Surrogate-model predictions

Within surrogate hybrid DFT (HSE06), the oxygen–barium complex (O_i–Ba_Hf) in monoclinic HfO2 is found to have an E_bind (neutral pair from neutral constituents, positive = bound) of 1.6 eV.